Machine-learning estimates, not calculations

With estimated HSE06, we obtain for a nearest-neighbor Mg(Ga)–Cu(Ga) pair in As1 Ga1 (remark: shallow levels aren't counted) a (2-/1-) charge transition level above the VBM of 0.43 eV.
Calculations on a nearest-neighbor Oᵢ–Al(Si) pair in alpha-quartz SiO₂ [P3₂21] with ML-estimated HSE06 (remark: shallow levels aren't counted) yield a (1+/2+) charge transition level above the VBM of 0.24 eV.
Calculations on interstitial Cr next to interstitial Ga in wurtzite GaN [P63mc] with surrogate HSE06 (remark: shallow levels aren't counted) yield a (3+/4+) charge transition level above the VBM of 0.81 eV.
Calculations on a pair made of vanadium on a lattice site and Al on a lattice site in cubic C [Fd3̄m] with ML-predicted HSE06 (remark: shallow levels aren't counted) yield a (0/1+) charge transition level above the VBM of 1.21 eV.
Calculations on Cl on O's site next to interstitial N in hexagonal La2O3 [P-3m1] with ML-HSE06 (remark: shallow levels aren't counted) yield a (2-/1-) charge transition level above the VBM of 5.07 eV.
Calculations on a nearest-neighbor Sb(Zn)–Re(Zn) pair in O1 Zn1 with ML-predicted HSE06 (remark: shallow levels aren't counted) yield a (1+/2+) charge transition level above the VBM of 2.26 eV.
Calculations on Mg on Si's site next to interstitial F in diamond cubic Si [Fd-3m] with ML-HSE06 (remark: shallow levels aren't counted) yield a (0/1+) charge transition level above the VBM of 0.36 eV.
Calculations on a nearest-neighbor Sn(Si)–Nb(Si) pair in beta-Si₃N₄ with ML-predicted HSE06 (remark: shallow levels aren't counted) yield a (0/1+) charge transition level above the VBM of 3.12 eV.
Calculations on a nearest-neighbor Nᵢ–Fᵢ pair in 4H-SiC with estimated HSE06 (remark: shallow levels aren't counted) yield a (0/1+) charge transition level above the VBM of 0.92 eV.
Calculations on a nearest-neighbor Hᵢ–Na(Al) pair in alpha-Al₂O₃ with ML-predicted HSE06 (remark: shallow levels aren't counted) yield a (1+/2+) charge transition level above the VBM of 0.28 eV.
Calculations on a nearest-neighbor Niᵢ–La(Mg) pair in Mg1 O1 with ML-estimated HSE06 (remark: shallow levels aren't counted) yield a (1-/0) charge transition level above the VBM of 6.46 eV.
Calculations on a nearest-neighbor Zn(Sn)–Mg(Sn) pair in rutile SnO₂ with ML-HSE06 (remark: shallow levels aren't counted) yield a (4-/3-) charge transition level above the VBM of 2.62 eV.